# Values estimated by a neural network

HfZrRhCu in Amm2, (017) surface | an ML model of the study of adsorption in HSE06 (starting from r2SCAN's structures) | adsorption energy of S by HSE06: -3.12 eV
PPt8Si2 in C2/m, (2 0 -1) slab | ML-RPBE | adsorption energy of H by RPBE: -0.27 eV
Al6ScZr2 in P6/mmm, (11-20) slab | an ML model of the study of adsorption in HSE06 (starting from r2SCAN's structures) | adsorption energy of S by HSE06: -2.62 eV
Be3Ge4Ni29 in C2/m, (0 0 1) slab | ML-DFT-r2SCAN | adsorption energy of F by r2SCAN: -0.66 eV
AlC3Ga2Hf in P-1, (0 1 1) slab | an ML model of the study of adsorption in HSE06 (starting from r2SCAN's structures) | adsorption energy of H by HSE06: -0.86 eV
GaNaS5Zn3 in P2_13, (3 1 2) slab | ML-RPBE | adsorption energy of C by RPBE: 4.59 eV
V2Ru5Ir in Amm2, (010) surface | an ML model of the study of adsorption in HSE06+D4 (starting from r2SCAN+rVV10's structures) | adsorption energy of O by HSE06+D4: -1.39 eV
ScFe2Ge in Fm-3m, (110) surface | ML-RPBE | adsorption energy of O by RPBE: -1.94 eV
Ca2GaMgSbSr2 in F-43m, (1 1 0) slab | ML-RPBE | adsorption energy of H by RPBE: -0.56 eV
BaScGa2 in P4/mmm, (103) surface | ML-BEEF-vdW, on RPBE's structures | adsorption energy of COOH by BEEF-vdW: -1.72 eV
KO2Y in R-3m, (10-14) slab | ML-DFT-r2SCAN | adsorption energy of H2O by r2SCAN: -0.87 eV
MgRh6Sn3Sb in P-6m2, (0001) surface | ML-RPBE | adsorption energy of N by RPBE: 0.32 eV
AcAuNi4 in Cmmm, (0 0 1) slab | an ML model of the study of adsorption in HSE06+D4 (starting from r2SCAN+rVV10's structures) | adsorption energy of S by HSE06+D4: -2.85 eV
Rh3SbSc in I4mm, (1 0 0) slab | an ML model of the study of adsorption in HSE06+D4 (starting from r2SCAN's structures) | adsorption energy of OH by HSE06+D4: -1.24 eV
Co4GeLa2P3 in P4mm, (1 0 3) slab | ML-DFT-r2SCAN | adsorption energy of S by r2SCAN: -2.02 eV
Be3Te5Zn2 in C2, (0 0 1) slab | an ML model of the study of adsorption in HSE06 (starting from r2SCAN+rVV10's structures) | adsorption energy of O by HSE06: 0.91 eV